Panel (b): Ge2TmNi2 (space group I4/mmm, tetragonal), room-temperature ML-estimated specific electrical resistance 43.8 μΩ-cm.
Here we consider RePb2, which has an ML-estimated Debye temperature of 159 K.